Estimated by a model fitted to DFT

ML-hybrid DFT (HSE06) run on monoclinic hafnium(IV) oxide, Al–O complex (Al_Hf–O_i) finished: association energy (isolated defects minus complex) for Fermi level at the host's own trapped hole's level = 0.87 eV
ML-predicted hybrid DFT (HSE06) run on B1 magnesium monoxide, As–Sc complex (As_O–Sc_Mg) (remark: shallow levels aren't counted) finished: E(+2/+3) - E_VBM = 0.76 eV
ML-predicted hybrid DFT (HSE06) run on baddeleyite (zirconium(IV) oxide), C–O complex (C_O–O_i) finished: association energy (isolated defects minus complex) for (C_O-O_i)^0 from C_O^+2 + O_i^-2 = 2.96 eV
ML-predicted hybrid DFT (HSE06) run on diamond cubic elemental silicon (space group No. 227), Zn–Fe complex (Zn_Si–Fe_i) (remark: shallow levels aren't counted) finished: E(-1/0) - E_VBM = 0.63 eV
surrogate hybrid DFT (HSE06) run on 4H-carborundum, S–Li complex (S_C–Li_i) finished: association energy (isolated defects minus complex) for Fermi energy at the conduction band edge = 1.05 eV
surrogate hybrid DFT (HSE06) run on zinc-blende gallium monoarsenide, Li–C complex (Li_Ga–C_i) (remark: shallow levels aren't counted) finished: E(-1/0) - E_VBM = 0.81 eV
estimated hybrid DFT (HSE06) run on rutile tin(IV) oxide (space group No. 136), Na–Cu complex (Na_Sn–Cu_i) (remark: shallow levels aren't counted) finished: E(0/+1) - E_VBM = 0.77 eV
estimated hybrid DFT (HSE06) run on quartz (silicon(IV) oxide) (space group No. 154), B–Be complex (B_Si–Be_i) finished: association energy (isolated defects minus complex) for (B_Si-Be_i)^-1 from B_Si^-1 + Be_i^0 = 0.41 eV
ML-hybrid DFT (HSE06) run on zinc-blende Si0.5Ge0.5, F–Zn complex (F_Si–Zn_Ge), chemically ordered alloy finished: association energy (isolated defects minus complex) for Fermi energy at the valence band edge = 2.68 eV
surrogate hybrid DFT (HSE06) run on α-quartz GeO2 (space group P3121), Si on Ge's site next to Sn on Ge's site finished: association energy (isolated defects minus complex) for neutral defects = 0.05 eV
ML-hybrid DFT (HSE06) run on rhombohedral lithium metatantalate, interstitial N diffusion, +1 charge state finished: migration barrier = 1.79 eV
ML-estimated DFT (r2SCAN) run on Al2O3 (space group C2/m), C migration by the interstitial mechanism, θ-phase, charge +4 finished: migration barrier = 1.57 eV